Estimated by a model fitted to DFT

{"compound": "MnAs(10-11)/SbI3(0001)", "method": "ML-r2SCAN+rVV10", "remark": "this method failed a lab check: work of separation", "separation work [J m⁻²]": 0.59}
{"compound": "LiI(110)/ZnGa2O4(100)", "method": "ML-r2SCAN+rVV10", "separation work [J m⁻²]": 1.08}
{"compound": "Mo2GaC(0001)/Ca2ZnN2(110)", "method": "ML-r2SCAN+rVV10", "remark": "this method failed a lab check: work of separation", "separation work [J m⁻²]": 3.53}
{"compound": "FeCo(110)/PtCoO2(11-20)", "method": "ML-r2SCAN+rVV10", "separation work [J m⁻²]": 3.07}
{"compound": "Nb2B3(010)/cubic C(110)", "method": "ML-r2SCAN+rVV10", "remark": "this method failed a lab check: work of separation", "separation work [J m⁻²]": 4.93}
{"compound": "TiB(001)/Ba2Nb5O9(001)", "method": "ML-r2SCAN+rVV10", "separation work [J m⁻²]": 3.5}
{"compound": "In(101)/MoSi2(101)", "method": "ML-r2SCAN+rVV10", "separation work [J m⁻²]": 1.61}
{"compound": "P63/mmc Mg(10-11) on Cmcm VB(010)", "method": "ML-r2SCAN+rVV10", "separation work [J m⁻²]": 3.23}